Surrogate-model predictions (not simulated directly)

Si0.65625Ge0.34375/In0.1875Ga0.8125As0.5Sb0.5 heterojunction, coherently strained to (110)-oriented Si0.25Ge0.75; ML-HSE06 + SOC (remark: this method failed a lab check); conduction band discontinuity ΔEc (positive if higher in In0.1875Ga0.8125As0.5Sb0.5) 0.01 eV
Al0.375Ga0.625As0.875Sb0.125/Al0.375Ga0.625As0.9375Sb0.0625 heterojunction, coherently strained to (001)-oriented GaAs; ML-HSE06 + SOC (remark: this method failed a lab check); conduction band discontinuity ΔEc (positive if higher in Al0.375Ga0.625As0.9375Sb0.0625) -0.01 eV
Hg0.6875Zn0.3125S0.6875Te0.3125/AlP heterojunction, coherently strained to (001)-oriented ZnTe; ML-HSE06 + SOC (remark: this method failed a lab check); conduction band discontinuity ΔEc (positive if higher in AlP) 0.74 eV
Ge/Si0.9375Ge0.0625 heterojunction, coherently strained to (110)-oriented GaAs; ML-HSE06 + SOC (remark: this method failed a lab check); conduction band discontinuity ΔEc (positive if higher in Si0.9375Ge0.0625) -0.42 eV
In0.3125Ga0.6875As/InAs0.125P0.875 on GaAs(001); ML-HSE06 + SOC (remark: this method failed a lab check); conduction band discontinuity ΔEc (positive if higher in InAs0.125P0.875) 0.09 eV
Hg0.0625Zn0.9375S0.375Te0.625/GaAs0.75Sb0.25 heterojunction, coherently strained to (001)-oriented GaAs; ML-HSE06 + SOC (remark: this method failed a lab check); conduction band discontinuity ΔEc (positive if higher in GaAs0.75Sb0.25) -0.29 eV
GaAs/In0.25Ga0.75As0.6875P0.3125 heterojunction, coherently strained to (001)-oriented GaAs; ML-HSE06 + SOC (remark: this method failed a lab check); conduction band discontinuity ΔEc (positive if higher in In0.25Ga0.75As0.6875P0.3125) -0.06 eV
AlAs0.875Sb0.125/In0.25Al0.75As0.6875Sb0.3125 heterojunction, coherently strained to (001)-oriented GaAs0.875Sb0.125; ML-HSE06 + SOC (remark: this method failed a lab check); conduction band discontinuity ΔEc (positive if higher in In0.25Al0.75As0.6875Sb0.3125) 0.11 eV
InAs0.9375Sb0.0625/Cd0.5Mg0.5Se heterojunction, coherently strained to (001)-oriented InAs; ML-HSE06 + SOC (remark: this method failed a lab check); conduction band discontinuity ΔEc (positive if higher in Cd0.5Mg0.5Se) 0.80 eV
In0.5Ga0.5As/GaAs heterojunction, coherently strained to (001)-oriented Al0.375Ga0.625As; ML-HSE06 + SOC (remark: this method failed a lab check); conduction band discontinuity ΔEc (positive if higher in GaAs) 0.35 eV
Al0.125Ga0.875As/Al0.25Ga0.75As0.9375Sb0.0625 heterojunction, coherently strained to (001)-oriented InP; ML-HSE06 + SOC (remark: this method failed a lab check); conduction band discontinuity ΔEc (positive if higher in Al0.25Ga0.75As0.9375Sb0.0625) 0.10 eV
In0.8125Al0.1875As/In0.8125Ga0.1875As0.6875P0.3125 heterojunction, coherently strained to (001)-oriented InP; ML-HSE06 + SOC (remark: this method failed a lab check); conduction band discontinuity ΔEc (positive if higher in In0.8125Ga0.1875As0.6875P0.3125) -0.08 eV
Cd0.3125Mg0.6875S/In0.1875Al0.8125P heterojunction, coherently strained to (001)-oriented GaAs; ML-HSE06 + SOC (remark: this method failed a lab check); conduction band discontinuity ΔEc (positive if higher in In0.1875Al0.8125P) -0.09 eV
In0.3125Ga0.6875Sb/In0.125Al0.875Sb heterojunction, coherently strained to (001)-oriented GaSb; ML-HSE06 + SOC (remark: this method failed a lab check); conduction band discontinuity ΔEc (positive if higher in In0.125Al0.875Sb) 0.56 eV
AlSb/In0.5Al0.5As0.875Sb0.125 on AlAs(001); ML-HSE06 + SOC (remark: this method failed a lab check); conduction band discontinuity ΔEc (positive if higher in In0.5Al0.5As0.875Sb0.125) 0.05 eV
AlSb/In0.625Al0.375As heterojunction, coherently strained to (001)-oriented AlP0.5Sb0.5; ML-HSE06 + SOC (remark: this method failed a lab check); conduction band discontinuity ΔEc (positive if higher in In0.625Al0.375As) -0.40 eV
In0.375Al0.625As0.625Sb0.375/Cd0.5Mg0.5S0.3125Se0.3125Te0.375 heterojunction, coherently strained to (001)-oriented Zn0.625Cd0.375Se; ML-HSE06 + SOC (remark: this method failed a lab check); conduction band discontinuity ΔEc (positive if higher in Cd0.5Mg0.5S0.3125Se0.3125Te0.375) -0.37 eV
Ge0.90625Sn0.09375/In0.0625Al0.125Ga0.8125As heterojunction, coherently strained to (001)-oriented InP; ML-HSE06 + SOC (remark: this method failed a lab check); conduction band discontinuity ΔEc (positive if higher in In0.0625Al0.125Ga0.8125As) 0.21 eV
In0.125Al0.875As0.75P0.25/Al0.5625Ga0.4375As heterojunction, coherently strained to (001)-oriented GaAs; ML-HSE06 + SOC (remark: this method failed a lab check); conduction band discontinuity ΔEc (positive if higher in Al0.5625Ga0.4375As) 0.26 eV
Si0.28125Ge0.65625Sn0.0625/In0.5Al0.5As0.6875Sb0.3125 heterojunction, coherently strained to (001)-oriented InP; ML-HSE06 + SOC (remark: this method failed a lab check); conduction band discontinuity ΔEc (positive if higher in In0.5Al0.5As0.6875Sb0.3125) 0.34 eV
AlAs0.375Sb0.625/In0.4375Al0.5625As0.3125P0.1875Sb0.5 heterojunction, coherently strained to (001)-oriented AlAs0.625Sb0.375; ML-HSE06 + SOC (remark: this method failed a lab check); conduction band discontinuity ΔEc (positive if higher in In0.4375Al0.5625As0.3125P0.1875Sb0.5) 0.04 eV
In0.125Ga0.875N/AlN on GaN(10−10); ML-HSE06 + SOC (remark: this method failed a lab check); conduction band discontinuity ΔEc (positive if higher in AlN) 1.49 eV
AlAs0.375P0.625/In0.25Al0.25Ga0.5As0.3125P0.6875 heterojunction, coherently strained to (001)-oriented GaP; ML-HSE06 + SOC (remark: this method failed a lab check); conduction band discontinuity ΔEc (positive if higher in In0.25Al0.25Ga0.5As0.3125P0.6875) 0.35 eV
CdSe/MgS0.125Se0.4375Te0.4375 heterojunction, coherently strained to (001)-oriented ZnTe; ML-HSE06 + SOC (remark: this method failed a lab check); conduction band discontinuity ΔEc (positive if higher in MgS0.125Se0.4375Te0.4375) 1.44 eV
Si0.34375Ge0.65625/Si0.875Sn0.125 heterojunction, coherently strained to (001)-oriented Si0.5Ge0.5; ML-HSE06 + SOC (remark: this method failed a lab check); conduction band discontinuity ΔEc (positive if higher in Si0.875Sn0.125) -0.28 eV
GaAs/In0.0625Al0.9375As0.5P0.5 heterojunction, coherently strained to (001)-oriented InP; ML-HSE06 + SOC (remark: this method failed a lab check); conduction band discontinuity ΔEc (positive if higher in In0.0625Al0.9375As0.5P0.5) 0.22 eV
In0.9375Ga0.0625P/In0.3125Al0.6875As0.75Sb0.25 heterojunction, coherently strained to (001)-oriented AlP; ML-HSE06 + SOC (remark: this method failed a lab check); conduction band discontinuity ΔEc (positive if higher in In0.3125Al0.6875As0.75Sb0.25) 0.04 eV
Si0.59375Ge0.40625/Si0.53125Ge0.46875 on Si0.75Ge0.25(001); ML-HSE06 + SOC (remark: this method failed a lab check); conduction band discontinuity ΔEc (positive if higher in Si0.53125Ge0.46875) 0.03 eV
Zn0.375Cd0.625Se/AlP0.25Sb0.75 heterojunction, coherently strained to (001)-oriented InP; ML-HSE06 + SOC (remark: this method failed a lab check); conduction band discontinuity ΔEc (positive if higher in AlP0.25Sb0.75) 0.81 eV
InP/Al0.9375Ga0.0625As0.125Sb0.875 heterojunction, coherently strained to (001)-oriented In0.5625Al0.0625Ga0.375As; ML-HSE06 + SOC (remark: this method failed a lab check); conduction band discontinuity ΔEc (positive if higher in Al0.9375Ga0.0625As0.125Sb0.875) 0.63 eV
Cd0.5625Mg0.4375Se0.75Te0.25/GaSb heterojunction, coherently strained to (110)-oriented GaSb; ML-HSE06 + SOC (remark: this method failed a lab check); conduction band discontinuity ΔEc (positive if higher in GaSb) 0.21 eV
Al0.25Ga0.75As0.8125P0.1875/Zn0.25Mg0.75Se heterojunction, coherently strained to (001)-oriented InP; ML-HSE06 + SOC (remark: this method failed a lab check); conduction band discontinuity ΔEc (positive if higher in Zn0.25Mg0.75Se) 0.29 eV